Surrogate-model predictions

estimated HSE06 run on sinoite (disilicon dinitride oxide), I-on-N substitution adjacent to Cl in an interstitial position finished: binding energy Eb for (I_N-Cl_i)^••• from I_N^•• + Cl_i^• (positive if bound) = -0.87 eV
ML-HSE06 run on 4H-silicon carbide (P6_3mc, #186), Ni-on-C substitution adjacent to a P-on-Si substitution finished: binding energy Eb for (Ni_C-P_Si)^•• from Ni_C^• + P_Si^• (positive if bound) = 0.13 eV
ML-estimated HSE06 run on zircon (ZrSiO4), Cl-on-O substitution adjacent to a Mo-on-Si substitution (remark: shallow levels aren't counted) finished: (-1/-2) defect level above the top of the valence band = 6.07 eV
ML-predicted HSE06 run on m-hafnium oxide, Si-on-O substitution adjacent to F in an interstitial position finished: binding energy Eb for (Si_O-F_i)^× from Si_O^• + F_i′ (positive if bound) = 1.93 eV
ML-estimated HSE06 run on diamond-cubic germanium, As on a lattice site adjacent to Au on a lattice site finished: binding energy Eb for EF at the VBM (positive if bound) = 0.48 eV
surrogate HSE06 run on α-Al2O3 (R-3c), Sn on Al's site next to W on Al's site (remark: shallow levels aren't counted) finished: (-3/-4) defect level below the bottom of the conduction band = 0.11 eV
ML-HSE06 run on diamond cubic Si (Fd-3m), Zn on Si's site next to interstitial Na finished: binding energy Eb for neutral pair from neutral constituents (positive if bound) = 1.58 eV
ML-predicted r2SCAN run on titanium nitride (Fm-3m, #225), Ti-vacancy-assisted migration of Ti-site H, rock-salt finished: migration barrier = 2.49 eV